Estimates, from a fitted model

Table. ML-estimated energy gap [electronvolts].
CuTi1.3Sn0.7S4, 0.54
Cu0.92O0.08AlCl4, 4.23
ZnAsS3, 2.44
Rb2Dy2Sb2Se9, 1.43
Sr2SiPdCl2O4, 2.41
Cr0.95V0.05FeBi2O6, 2.11
Na2CdTe2, 2.16
GaCeS3 (Pnma, orthorhombic), 1.84
CeCu2O2, 2.21
Sb1.89Ag0.11S3, 1.62
K2Tb2Sb2Se9, 1.39
Gd2CoIrO6, 0.75
Ga1.6Na0.4Se2.01, 2.34
Rb2ZnS2, 3.96
Rb3Ti2AsSe11, 1.30
In1.9Sn0.1O3, 3.67
Ga0.99K0.01Se, 2.13
Na2EuInSe4 (I-42m), 1.80
Li1.8424Cu0.1176S, 3.33
YBi4Al3O12, 3.56
ScTlGa2Te5, 0.81
As4Ba3O13 (C2/c, monoclinic), 4.82
CsYHgTe3, 1.75
RbLaGeS4, 3.44
WCe3S8, 1.66
RbInTe2.8Mo0.2O8, 3.76
GaS0.04Se0.96, 2.12
Ba3Gd2Sb4S16, 2.14
LiBeSbH8, 4.14
Na3NbS4O16, 3.69
ZnRhO3, 0.78
Ba1.812I0.2H2.418Br, 3.39